Approximate values from a learned model for known or invented materials:

WZnN2 (P63/mmc), Co-for-Zn substitution; ML-r2SCAN with HSE06 band edges (remark: further charges may be stable); transition level above valence band (+1/0) 0.01 eV
C14H40N6O16 (P-1); ML-r2SCAN+rVV10; hole mass 16.9 m_e